* C₄H₈Br₄STe [No. 2]: ML-r2SCAN+rVV10 electron DOS effective mass 2.63 mₑ
* Sr2TiO4 [P21/m]: ML-r2SCAN+rVV10 electron DOS effective mass 0.63 mₑ
* Cs2SeBr6 [Fm-3m]: ML-r2SCAN+rVV10 electron DOS effective mass 0.96 mₑ
* Ba₅Al₄TeO₁₄ [No. 128]: ML-r2SCAN electron DOS effective mass 0.64 mₑ